{"formula": "B1 MgO(100)/tetragonal CuInSe₂(110) junction", "xc": "ML-r2SCAN+rVV10 with HSE06 band edges", "valence band step from CuInSe₂ to MgO [eV]": -1.66}